Estimates, from a fitted model

ML-estimated lattice parameter [Å]
Al3Zr0.83Sc0.17 (space group I4/mmm) = 4.463
Sn7Br2I12 (space group P-6) = 7.04
Cl6CrK2Li (space group R-3m) = 7.71
CeFe3Ge (space group I41md) = 4.898
Ti1.007S1.99Se0.01 (space group P-3m1) = 3.393
GdCo3N0.7B0.3 (space group Pm-3m) = 4.540
PrFePSb (space group P4/nmm) = 4.064
HfZrTiNbFe (space group Im-3m) = 5.757
ScInAu (space group P63/mmc) = 6.73
BaLuCoBO5 (space group P4mm) = 5.311
Sm3Nb2S4F4 (space group I4/mmm) = 4.115
K2SiCd3As4 (space group P-3m1) = 5.137
CsAlH4 (space group Fm-3m) = 7.23
BaNiGe3 (space group I4mm) = 4.456
Sr2Nd2FeW2O12 (space group R-3m) = 4.967
Nd3WO6F3 (space group P63/m) = 8.26
MnSiGe2 (space group Fm-3m) = 6.82
MgRu2 (space group P63/mmc) = 4.278
PbTi2As2O (space group P4/mmm) = 4.012
Ti2Al0.6Ga0.4C (space group P63/mmc) = 3.089
K5Ga5Ge (space group P-6m2) = 7.96
Os0.9Ir0.1Se2 (space group Pa-3) = 6.47
GdMn4Ga8 (space group I4/mmm) = 7.98
Ho4.4RhMg0.6 (space group F-43m) = 12.72
Cd0.5Fe0.5Cu2GeSe4 (space group I-42m) = 5.816
Ce2Pt21B6 (space group Fm-3m) = 8.20
AgAu7B2 (space group I4/mmm) = 6.93
ZnSbSe (space group P213) = 6.38
Li0.4S0.8Se0.2O3 (space group Im-3) = 8.67
TaTl3Se4 (space group P-43m) = 7.42
CsSb6I11 (space group P6322) = 7.64
Rb3HoSi2O7 (space group P63/mcm) = 8.64